Crystal	Theory	Remark	Hole barrier from the first layer into the second [eV]
LaScO$_3$/Sr$_{0.5}$Ba$_{0.5}$TiO$_3$ heterostructure, coherently strained to (001)-oriented LSAT	an ML model of a dielectric-dependent hybrid + SOC	this method failed a lab check	-0.15
β-Ga$_{0.75}$Al$_{1.25}$O$_3$/β-Al$_{1.25}$In$_{0.5}$Ga$_{0.25}$O$_3$ heterostructure, coherently strained to (001)-oriented β-Al$_{0.75}$In$_{0.25}$GaO$_3$	an ML model of a dielectric-dependent hybrid + SOC	this method failed a lab check	-0.13
β-Ga$_{1.75}$In$_{0.25}$O$_3$/β-Ga$_{0.75}$Al$_{1.25}$O$_3$ heterostructure, coherently strained to ($\bar{2}$01)-oriented β-Ga$_2$O$_3$	an ML model of a dielectric-dependent hybrid + SOC	this method failed a lab check	0.41
Sr$_{0.5}$Pb$_{0.5}$Zr$_{0.25}$Ge$_{0.75}$O$_3$/LaAlO$_3$ heterostructure, coherently strained to (001)-oriented AgSbO$_3$	an ML model of a dielectric-dependent hybrid + SOC	this method failed a lab check	0.71
β-Al$_{0.25}$In$_{0.25}$Ga$_{1.5}$O$_3$/β-Ga$_{0.75}$Al$_{1.25}$O$_3$ heterostructure, coherently strained to (001)-oriented β-Lu$_2$O$_3$	an ML model of a dielectric-dependent hybrid + SOC	this method failed a lab check	0.20
β-Ga$_{1.25}$Al$_{0.75}$O$_3$/β-Al$_{0.75}$In$_{0.5}$Ga$_{0.75}$O$_3$ heterostructure, coherently strained to (001)-oriented β-Al$_{1.25}$In$_{0.5}$Ga$_{0.25}$O$_3$	an ML model of a dielectric-dependent hybrid + SOC	this method failed a lab check	-0.12
KTaO$_3$/SrSnO$_3$ heterostructure, coherently strained to (001)-oriented Sr$_{0.5}$Pb$_{0.5}$HfO$_3$	an ML model of a dielectric-dependent hybrid + SOC	this method failed a lab check	0.60
NaSbO$_3$/KNb$_{0.25}$Ta$_{0.75}$O$_3$ heterostructure, coherently strained to (001)-oriented NdGaO$_3$	an ML model of a dielectric-dependent hybrid + SOC	this method failed a lab check	-0.70
SrSnO3/K0.5Na0.5Ta0.25Nb0.75O3 on PrScO3(001)	an ML model of a dielectric-dependent hybrid + SOC	this method failed a lab check	-0.70
Ag$_{0.5}$K$_{0.5}$SbO$_3$/CaTiO$_3$ heterostructure, coherently strained to (001)-oriented KTaO$_3$	an ML model of a dielectric-dependent hybrid + SOC	this method failed a lab check	0.33
PbTi$_{0.25}$Hf$_{0.75}$O$_3$/BaTiO$_3$ heterostructure, coherently strained to (001)-oriented PbZr$_{0.5}$Ti$_{0.5}$O$_3$	an ML model of a dielectric-dependent hybrid + SOC	this method failed a lab check	0.59
PbHfO$_3$/SrSn$_{0.25}$Zr$_{0.75}$O$_3$ heterostructure, coherently strained to (001)-oriented PrScO$_3$	an ML model of a dielectric-dependent hybrid + SOC	this method failed a lab check	1.39
PbZr0.25Hf0.75O3/PbSnO3 on BaSnO3(001)	an ML model of a dielectric-dependent hybrid + SOC	this method failed a lab check	0.31
CaZrO$_3$/KNb$_{0.25}$Ta$_{0.75}$O$_3$ heterostructure, coherently strained to (001)-oriented Ba$_{0.5}$Ca$_{0.5}$HfO$_3$	an ML model of a dielectric-dependent hybrid + SOC	this method failed a lab check	-0.53
LaGaO3/CaSnO3 on LaGaO3(001)	an ML model of a dielectric-dependent hybrid + SOC	this method failed a lab check	0.69
YInO$_3$/Sr$_{0.5}$Pb$_{0.5}$Sn$_{0.5}$Ti$_{0.5}$O$_3$ heterostructure, coherently strained to (001)-oriented BiScO$_3$	an ML model of a dielectric-dependent hybrid + SOC	this method failed a lab check	-0.50
PbZr0.5Ti0.5O3/KNbO3 on NdGaO3(001)	an ML model of a dielectric-dependent hybrid + SOC	this method failed a lab check	1.12
Ca$_{0.5}$Ba$_{0.5}$TiO$_3$/BaTiO$_3$ heterostructure, coherently strained to (001)-oriented PbTiO$_3$	an ML model of a dielectric-dependent hybrid + SOC	this method failed a lab check	-0.12
β-Al$_{1.25}$In$_{0.5}$Ga$_{0.25}$O$_3$/β-In$_{0.25}$Al$_{0.75}$GaO$_3$ heterostructure, coherently strained to (010)-oriented β-Ga$_2$O$_3$	an ML model of a dielectric-dependent hybrid + SOC	this method failed a lab check	-0.16
SrTi$_{0.5}$Sn$_{0.5}$O$_3$/Na$_{0.5}$K$_{0.5}$TaO$_3$ heterostructure, coherently strained to (001)-oriented KTaO$_3$	an ML model of a dielectric-dependent hybrid + SOC	this method failed a lab check	-0.15
SrTi$_{0.5}$Hf$_{0.5}$O$_3$/SrSnO$_3$ heterostructure, coherently strained to (001)-oriented PrScO$_3$	an ML model of a dielectric-dependent hybrid + SOC	this method failed a lab check	0.50
LaGa0.75Sc0.25O3/PbZr0.25Ge0.75O3 on SrTiO3(001)	an ML model of a dielectric-dependent hybrid + SOC	this method failed a lab check	-0.93
PbSnO$_3$/Sr$_{0.5}$Ca$_{0.5}$Hf$_{0.25}$Sn$_{0.75}$O$_3$ heterostructure, coherently strained to (001)-oriented SrTiO$_3$	an ML model of a dielectric-dependent hybrid + SOC	this method failed a lab check	1.25
β-Al0.5Ga1.5O3/β-Al1.25Ga0.75O3 on β-Ga2O3(001)	an ML model of a dielectric-dependent hybrid + SOC	this method failed a lab check	0.21
SrGeO$_3$/BiGaO$_3$ heterostructure, coherently strained to (001)-oriented La$_{0.5}$Bi$_{0.5}$GaO$_3$	an ML model of a dielectric-dependent hybrid + SOC	this method failed a lab check	-0.95
Y0.5Bi0.5ScO3/KTaO3 on KTaO3(001)	an ML model of a dielectric-dependent hybrid + SOC	this method failed a lab check	0.94
SrZrO$_3$/SrGeO$_3$ heterostructure, coherently strained to (001)-oriented KTaO$_3$	an ML model of a dielectric-dependent hybrid + SOC	this method failed a lab check	-0.59
KNbO$_3$/Y$_{0.5}$La$_{0.5}$ScO$_3$ heterostructure, coherently strained to (001)-oriented PrScO$_3$	an ML model of a dielectric-dependent hybrid + SOC	this method failed a lab check	0.26
β-In0.5Ga1.5O3/β-Al0.75Ga1.25O3 on β-Al0.75Ga1.25O3(010)	an ML model of a dielectric-dependent hybrid + SOC	this method failed a lab check	0.07
β-Al0.25In0.5Ga1.25O3/β-Sc1.25In0.5Lu0.25O3 on β-AlGaO3(−201)	an ML model of a dielectric-dependent hybrid + SOC	this method failed a lab check	-0.03
LaY$_{0.5}$Al$_{0.5}$O$_3$/BiScO$_3$ heterostructure, coherently strained to (001)-oriented KTaO$_3$	an ML model of a dielectric-dependent hybrid + SOC	this method failed a lab check	-0.98
Ca0.5Pb0.5SnO3/LaAl0.75Y0.25O3 on LaAlO3(001)	an ML model of a dielectric-dependent hybrid + SOC	this method failed a lab check	0.92